Approximate values: calculated results with some random noise added.

At the approximate r2SCAN meta-GGA level, the segregation energy at the most favorable site for Mn in Rh at 550 K is about 0.0 eV.
With approximate r2SCAN meta-GGA, the E_b ((P_Si-Sb_Si)•• from P_Si• + Sb_Si•, positive if bound) for Sb_Si–P_Si in elemental silicon is -0.60 eV.
The E_b (neutral defects, positive if bound) obtained with approximate HSE06 hybrid DFT for B on Ge's site next to interstitial O in zinc-blende SiGe (F-43m, an ordered alloy) is 0.45 eV.
This section concerns the InSe/PbBi₂Te₄ vdW heterojunction, whose conduction band offset of the top layer with respect to the bottom layer in approximate r2SCAN+rVV10 with HSE06 band edges is 1.1 eV.
Here the Schottky barrier Φ_p for Rh₂Si on top of BeTe(001) (remark: this method failed a lab check: a barrier's change between two contacts on one III–V crystal; this method failed a lab check: a barrier's change between two nitrides or other such compounds on Si or Ge) is given by approximate r2SCAN with HSE06 band edges as 0.10 eV.
Next is Te_Ge or Te_Si at the Si₀.₇₅Ge₀.₂₅/Si(001) interface (areal density 1.69 × 10¹⁴ cm⁻²) (remark: the alloy is an ordered stand-in), where approximate r2SCAN meta-GGA puts the ΔE_seg (bulk Si → interface) at -0.09 eV.
For an InAs/AlSb heterostructure (substrate: InAs₀.₈₁₂₅Sb₀.₁₈₇₅(001)), the conduction band offset of the second layer with respect to the first layer at the approximate HSE06+SOC level of theory is 1.39 eV.
Within approximate HSE06 hybrid DFT, the metastable E(-1/-2) - E_VBM for Nb on Hf's site next to Sn on Hf's site in monoclinic HfO2 (P21/c) comes to 4.4 eV.
System: Ga on Ti's site next to Ga on Ti's site in rutile TiO2 (P42/mnm) (remark: sensitive to the host's soft mode; Ga_Ti–Ga_Ti can rearrange into a lower defect); functional: approximate HSE06 hybrid DFT; E_b (neutral defects, positive if bound): about -0.4 eV.
When the BiTeCl/SnS₂ vdW heterojunction (remark: this method failed a lab check: barrier for holes) is treated with approximate r2SCAN+rVV10 with HSE06 band edges, the valence band offset of the bottom layer with respect to the top layer is about -0.19 eV.
This section concerns substitutional Ge on the Al or Ga site at the Al₀.₅Ga₀.₅As/GaAs(001) heterointerface (areal density 1.56 × 10¹⁴ cm⁻²), whose ΔE_seg (Al₀.₅Ga₀.₅As bulk → interface) in approximate HSE06 hybrid DFT is about -0.01 eV.
For Va_La–Hf_La in A-type lanthanum sesquioxide, the approximate PBE0 E(-2/-3) - E_VBM is 6.03 eV.
For a system consisting of Va_O–Al_Ge in argutite (germanium(IV) oxide), the approximate HSE06 hybrid DFT metastable E_CBM - E(+1/0) is 0.78 eV.
For a β-Ga₂O₃/β-AlGaO₃ heterostructure (substrate: β-Al₀.₇₅Ga₁.₂₅O₃(2̄01)), approximate dielectric-dependent hybrid+SOC gives the conduction band offset of the second layer with respect to the first layer as 0.84 eV.
The approximate r2SCAN meta-GGA data give the energy difference, bulk interstitial in In₀.₅Ga₀.₅P minus principal interface site for the In₀.₅Ga₀.₅P/GaAs(001) heterojunction with an interfacial H interstitial (areal density 1.56 × 10¹⁴ cm⁻²) as -0.13 eV.
Turning to the BiOBr/In2Se3-tet vdW heterojunction (remark: this method failed a lab check: barrier for holes), the approximate r2SCAN+rVV10 with HSE06 band edges valence band offset of the bottom layer with respect to the top layer amounts to 2.3 eV.
